crystal; method; remark; Ev(first layer) - Ev(second layer) [eV]
GaP/Ga0.0625Al0.9375As heterostructure, strained to GaP (001); ML-HSE06 with spin–orbit coupling; this method failed a lab check; -0.15
In0.4375Al0.5625As0.875P0.125/Mg0.75Cd0.25S heterostructure, strained to GaAs (001); ML-HSE06 with spin–orbit coupling; this method failed a lab check; 2.04
In0.125Al0.8125Ga0.0625As/AlAs heterostructure, strained to AlP (110); ML-HSE06 with spin–orbit coupling; this method failed a lab check; 0.21
In0.3125Ga0.6875As0.375Sb0.625/Hg0.1875Zn0.5Mg0.3125S0.1875Te0.8125 heterostructure, strained to In0.6875Ga0.3125As (001); ML-HSE06 with spin–orbit coupling; this method failed a lab check; 0.72
GaP0.5Sb0.5/In0.25Ga0.75As on GaAs(001); ML-HSE06 with spin–orbit coupling; this method failed a lab check; 0.29
Mg0.0625Cd0.9375Se/InP0.75As0.25 heterostructure, strained to ZnSe (110); ML-HSE06 with spin–orbit coupling; this method failed a lab check; -0.53
Ga0.3125In0.6875As/In0.375Al0.625As0.5Sb0.5 heterostructure, strained to In0.0625Al0.9375P (001); ML-HSE06 with spin–orbit coupling; this method failed a lab check; -0.30
Ga0.375Al0.625N/In0.125Al0.5Ga0.375N heterostructure, strained to Al0.1875Ga0.8125N (10−10); ML-HSE06 with spin–orbit coupling; this method failed a lab check; -0.22
In0.0625Ga0.9375As/In0.0625Al0.9375P on GaP(001); ML-HSE06 with spin–orbit coupling; this method failed a lab check; 1.27
Mg0.0625Cd0.9375Se/Al0.25In0.75As heterostructure, strained to InAs0.3125P0.6875 (110); ML-HSE06 with spin–orbit coupling; this method failed a lab check; -0.72
MgTe/InSb0.375P0.625 heterostructure, strained to CdSe0.3125Te0.6875 (110); ML-HSE06 with spin–orbit coupling; this method failed a lab check; -1.15
GaP/In0.8125Ga0.1875As0.0625P0.9375 heterostructure, strained to ZnSe (001); ML-HSE06 with spin–orbit coupling; this method failed a lab check; -0.02